Values estimated by a neural network:

With ML-r²SCAN, we obtain for a crystalline Mo3RhN4 gate on amorphous hafnium silicate (remark: a learned potential made the glass) a rigid work of separation of 1.20 J/m^2.